ML-r2SCAN+rVV10 gives Bi2O2AtCl [P4/nmm] a formation energy from the elements of -1.2 eV/atom.

ML-r²SCAN predicts that Co4O8Sr [R-3m] has a formation energy from the elements of -1.5 eV/atom.

ML-r²SCAN predicts that Mo5SnTi4 [P4/mmm] has a formation energy from the elements of -0.1 eV/atom.

ML-r²SCAN predicts that BaAu6Ga2Ge2 [P-1] has a formation energy from the elements of -0.3 eV/atom.

ML-r²SCAN predicts that Mg15MnS16 [Im-3m] has a formation energy from the elements of -1.6 eV/atom.

ML-r²SCAN gives AgCuO2Se2Y2 [P-4m2] a formation energy from the elements of -2.2 eV/atom.

ML-r²SCAN gives GeNb4Sn6Ta14Te3 [P4mm] a formation energy from the elements of -0.2 eV/atom.

ML-r²SCAN predicts that KCoO2 [C2/m] has a formation energy from the elements of -1.4 eV/atom.

ML-r²SCAN predicts that HfO4Zn2 [C2/m] has a formation energy from the elements of -2.5 eV/atom.

ML-r²SCAN gives Fe2IrPd8 [C2/m] a formation energy from the elements of -0.1 eV/atom.

ML-PBEsol predicts that B6HfMgTa2 [Cmcm] has a formation energy from the elements of -0.8 eV/atom.

ML-r²SCAN gives SrAu2 [Imma] a formation energy from the elements of -0.8 eV/atom.

ML-r²SCAN gives BaPd8Pt4 [I4/mmm] a formation energy from the elements of -0.2 eV/atom.

ML-HSE06 gives Ca4RaTe5 [C2/m] a formation energy from the elements of -1.8 eV/atom.

ML-r²SCAN predicts that Co2GdSi2 [I4/mmm] has a formation energy from the elements of -0.7 eV/atom.

ML-r²SCAN gives Hf3Os2Sb2 [I4/mmm] a formation energy from the elements of -0.5 eV/atom.

ML-r2SCAN+U predicts that AcO4Se [I41/amd] has a formation energy from the elements of -2.2 eV/atom.

ML-r2SCAN+rVV10 gives SiSF8 [F-43m] a formation energy from the elements of -2.5 eV/atom.

ML-r²SCAN gives GaMn2Si [Cmcm] a formation energy from the elements of -0.2 eV/atom.

ML-r2SCAN+rVV10 predicts that Br4Cd2Cl2Ge [R3m] has a formation energy from the elements of -1.0 eV/atom.

ML-r²SCAN gives InO3Ti [P2/m] a formation energy from the elements of -2.6 eV/atom.

ML-r2SCAN+U gives CaHfVP4O14 [C2/c] a formation energy from the elements of -2.9 eV/atom.

ML-r²SCAN predicts that Ba3La6Cu8 [C2/m] has a formation energy from the elements of -0.1 eV/atom.

ML-HSE06 predicts that Be4SeSi2Te9 [Pna21] has a formation energy from the elements of -0.3 eV/atom.